Q: What does ML-r²SCAN+rVV10 with HSE06 band edges give for Mo₂B(001) on a K₂PdCl₄(001) substrate (remark: this method failed a lab check)?
A: The φBn is 0.81 eV.

Q: What does ML-r²SCAN and HSE06 give for La2MgIrO6 (P21/c)?
A: The optical dielectric constant is 5.04.

Q: What does ML-DFT (r2SCAN) give for Y₇HfMg₂Ni₂Ge₁₄ (P2/m)?
A: The plasma frequency ωp is 3.16 eV.

Q: What does an ML model of a dielectric-dependent hybrid + spin-orbit coupling give for Ba₀.₅Sr₀.₅HfO₃/BaSn₀.₂₅Ti₀.₇₅O₃, pseudomorphic on GdScO₃(001) (remark: this method failed a lab check)?
A: The conduction band discontinuity ΔEc (positive if higher in the second layer) is -1.99 eV.